Machine-learning estimates, not calculations

The complex formed by S incorporated on the Si sublattice and Sc incorporated on the Si sublattice in zincblende SiGe (modeled as an ordered alloy) was studied in ML-estimated HSE06 hybrid DFT, where its binding energy (positive if they attract) (between neutral defects) equals 1.22 eV.
Mg on In's site next to interstitial Cr in bixbyite In2O3 (space group Ia-3) was studied in ML-estimated HSE06 hybrid DFT, where its binding energy (positive if they attract) (between neutral defects) equals 2.73 eV.
Within ML-estimated HSE06 hybrid DFT, the complex formed by Ag incorporated on the Ga sublattice and Y incorporated on the In sublattice in InGaZnO4 (space group P2/m) (modeled as an ordered alloy) is found to have a binding energy (positive if they attract) (Fermi level at mid-gap) of 0.08 eV.
Within estimated HSE06 hybrid DFT, interstitial Cl next to interstitial K in hexagonal La2O3 (space group P-3m1) is found to have a binding energy (positive if they attract) (Cl_i(+1) + K_i(+1) → Cl_i–K_i(+2)) of 0.1 eV.
Within surrogate HSE06 hybrid DFT, the complex formed by La incorporated on the Ga sublattice and the As self-interstitial in GaAs (remark: shallow levels aren't counted) is found to have a transition level above valence band (+1/0) of 0.79 eV.
Within surrogate HSE06 hybrid DFT, the complex formed by P incorporated on the Si sublattice and interstitial Li in 4H-SiC is found to have a binding energy (positive if they attract) (P_Si(+1) + Li_i(-1) → P_Si–Li_i(0)) of 0.97 eV.
W on Hf's site next to Zn on Hf's site in HfZrO4 (space group Pc) (an ordered alloy) was studied in ML-predicted HSE06 hybrid DFT, where its binding energy (positive if they attract) (between neutral defects) equals 5.32 eV.
Within ML-HSE06 hybrid DFT, B on Hf's site next to P on Si's site in HfSiO4 (space group I41/amd) (remark: shallow levels aren't counted) is found to have a transition level above valence band (+2/+1) of 0.22 eV.
The complex formed by antisite O on the Ti sublattice and Sr incorporated on the Ti sublattice in anatase (TiO2) was studied in ML-estimated HSE06 hybrid DFT (remark: shallow levels aren't counted), where its transition level above valence band (0/-1) equals 1.67 eV.
Mo on Al's site next to interstitial H in wurtzite AlN (space group P63mc) was studied in estimated HSE06 hybrid DFT (remark: shallow levels aren't counted), where its transition level above valence band (+1/0) equals 2.81 eV.
Within estimated HSE06 hybrid DFT, the complex formed by Sb incorporated on the Zr sublattice and Si incorporated on the Zr sublattice in monoclinic ZrO2 is found to have a binding energy (positive if they attract) (between neutral defects) of 0.29 eV.
Within ML-r2SCAN meta-GGA, diffusion of interstitial Ru in AlAs (q=+4) is found to have a migration barrier of 1.86 eV.
Within ML-HSE06 hybrid DFT, the complex formed by Si incorporated on the O sublattice and Zr incorporated on the Hf sublattice in monoclinic HfO2 is found to have a binding energy (positive if they attract) (Si_O(+4) + Zr_Hf(0) → Si_O–Zr_Hf(+4)) of 0.17 eV.
Interstitial Ni next to interstitial vanadium (V, which isn't a vacancy) in diamond cubic Si (space group Fd-3m) was studied in ML-HSE06 hybrid DFT (remark: shallow levels aren't counted), where its transition level above valence band (+2/+1) equals 0.29 eV.
The complex formed by Al incorporated on the Cd sublattice and Si incorporated on the Cd sublattice in CdTe was studied in surrogate HSE06 hybrid DFT (remark: shallow levels aren't counted), where its transition level above valence band (+3/+1) equals 1.03 eV.
Within ML-estimated r2SCAN meta-GGA, diffusion of interstitial Ga in fluorite-type CaF2 (q=-1) is found to have a migration barrier of 0.77 eV.
Within estimated r2SCAN meta-GGA, diffusion of interstitial Ti in GaSb (q=+2) is found to have a migration barrier of 1.23 eV.
Within ML-estimated HSE06 hybrid DFT, the complex formed by P incorporated on the Si sublattice and Zr incorporated on the Si sublattice in beta-Si3N4 (space group P63/m) (remark: shallow levels aren't counted) is found to have a transition level above valence band (-2/-3) of 5 eV.
The complex formed by Cl incorporated on the P sublattice and O incorporated on the P sublattice in GaP was studied in estimated HSE06 hybrid DFT, where its binding energy (positive if they attract) (Cl_P(+1) + O_P(0) → Cl_P–O_P(+1)) equals 1.31 eV.
Diffusion of interstitial Hf in ZnSe (q=+3) was studied in surrogate r2SCAN meta-GGA, where its migration barrier equals 1.48 eV.
Within ML-estimated HSE06 hybrid DFT, the complex formed by substitutional N and substitutional O in C (space group Fd-3m) is found to have a binding energy (positive if they attract) (Fermi level at mid-gap) of 2.95 eV.
Within surrogate HSE06 hybrid DFT, the complex formed by Y incorporated on the Al sublattice and interstitial Fe in corundum (Al2O3) is found to have a binding energy (positive if they attract) (Y_Al(0) + Fe_i(0) + 2 e⁻ → Y_Al–Fe_i(-2)) of 0.63 eV.
The complex formed by Cd incorporated on the Ga sublattice and Te incorporated on the N sublattice in GaN was studied in ML-predicted HSE06 hybrid DFT (remark: shallow levels aren't counted), where its transition level above valence band (+1/0) equals 0.95 eV.
Diffusion of interstitial Sn in β-Ga2O3 (q=0) was studied in estimated HSE06 hybrid DFT, where its migration barrier equals 0.57 eV.
The complex formed by B incorporated on the Ge sublattice and Y incorporated on the Ge sublattice in quartz-type GeO2 was studied in ML-predicted HSE06 hybrid DFT (remark: shallow levels aren't counted), where its transition level below conduction band (-1/-2) equals 2.2 eV.
The complex formed by Fe incorporated on the Zn sublattice and Y incorporated on the Zn sublattice in zincblende ZnS was studied in ML-HSE06 hybrid DFT, where its binding energy (positive if they attract) (Fe_Zn(+1) + Y_Zn(+1) → Fe_Zn–Y_Zn(+2)) equals -0.18 eV.
Within ML-estimated r2SCAN meta-GGA, diffusion of interstitial Al in α-quartz SiO2 (q=0) is found to have a migration barrier of 1.09 eV.
The complex formed by Si incorporated on the O sublattice and Sr incorporated on the Be sublattice in wurtzite BeO (space group P63mc) was studied in estimated HSE06 hybrid DFT, where its binding energy (positive if they attract) (between neutral defects) equals 1.87 eV.
Within ML-estimated HSE06 hybrid DFT, the complex formed by Si incorporated on the Ga sublattice and W incorporated on the Ga sublattice in CuAu-type InGaAs2 (modeled as an ordered alloy) is found to have a binding energy (positive if they attract) (Fermi level at the conduction band's bottom) of -0.26 eV.
Within ML-HSE06 hybrid DFT, the complex formed by substitutional B and interstitial F in Ge is found to have a binding energy (positive if they attract) (B_Ge(-1) + F_i(+1) → B_Ge–F_i(0)) of 0.72 eV.
Within ML-estimated HSE06 hybrid DFT, the complex formed by Cl incorporated on the O sublattice and Cu incorporated on the Sn sublattice in tetragonal rutile SnO2 is found to have a binding energy (positive if they attract) (Cl_O(+1) + Cu_Sn(-2) → Cl_O–Cu_Sn(-1)) of 2.18 eV.
The complex formed by Fe incorporated on the Si sublattice and interstitial Li in sinoite (Si2N2O) was studied in estimated HSE06 hybrid DFT, where its binding energy (positive if they attract) (Fe_Si(-2) + Li_i(-1) → Fe_Si–Li_i(-3)) equals -0.2 eV.